amorphous 41.8Al$_2$O$_3$·40La$_2$O$_3$·18.2SiO$_2$; ML-r2SCAN (remark: a learned potential made the glass); formation energy: -3.39 eV/atom
La$_4$Nb$_3$AsO$_{16}$ (space group P-4, no. 81); ML-DD-RSH-CAM with spin-orbit coupling; estimated band gap: 6.44 eV
1L GeSe/In(101) interface; ML-r2SCAN+rVV10; unrelaxed work of separation: 0.54 J/m²
Sr3AlO4F (space group I4/mcm); ML-r2SCAN; estimated band gap: 5.13 eV
Ra$_4$ThMo$_2$O$_{12}$ (space group R-3m, no. 166); ML-r2SCAN; electronic permittivity by r2SCAN: 4.71
Nb impurity in Pd at T = 600 K; ML-r2SCAN; free energy of segregation to grain boundaries: -0.09 eV
interface of In$_{0.4375}$Al$_{0.5625}$As$_{0.375}$Sb$_{0.625}$ with In$_{0.0625}$Al$_{0.9375}$As$_{0.25}$Sb$_{0.75}$ on InP$_{0.5625}$Sb$_{0.4375}$(001); ML-HSE06+SOC (remark: this method failed a lab check); hole barrier from the first layer into the second: 0.04 eV
YFeSc$_2$O$_6$ (space group Pnma, no. 62), (111) facet; ML-r2SCAN+U+rVV10; ionization energy: 5.85 eV
CsRb$_2$AlS$_3$ (space group C2/m, no. 12), temperature: 300; ML-r2SCAN+rVV10; mean lattice thermal conductivity with one isotope of each element at 300 K by the Boltzmann equation in r2SCAN: 0.49 W/(m K)
ordered ZnSe$_{0.5}$S$_{0.5}$ (space group F222, no. 22), point defect $\mathrm{S_{i}}$, defect formation energy minimized over growth conditions; ML-r2SCAN+rVV10 with HSE06 band edges (remark: further charges may be stable); formation energy with Fermi level in mid gap: 2.25 eV
MgTh2Zn3 (space group P4/mmm), (100) surface; ML-r2SCAN; work function: 3.73 eV
orthorhombic NiGe(101)/hexagonal Si$_3$N$_4$(10-10) stack; ML-r2SCAN+rVV10 with HSE06 band edges (remark: this method failed a lab check); electron barrier: 3.99 eV
K$_2$HgTe (space group Fm-3m, no. 225); ML-r2SCAN+rVV10 (remark: without LO-TO splitting); top optical phonon: 124 cm-1
amorphous 50.4P$_2$O$_5$·49.6SnO$_2$; ML-r2SCAN+rVV10 (remark: a learned potential made the glass); density: 3.67 g/cm³
Ta2RuAg3 (space group Pm); ML-r2SCAN; energy of formation: 0.01 eV/atom
1L SnS$_2$/ZrSiS interface; ML-r2SCAN+rVV10; unrelaxed work of separation: 0.24 J/m²